Estimated by a model fitted to DFT

{"compound": "α-quartz SiO2", "space_group": "P3221", "system": "one Zn atom in place of a host Si atom in the first coordination shell of Y occupying one Si site", "method": "ML-HSE06", "binding energy (Fermi level at the valence band's top) [eV]": 1.61}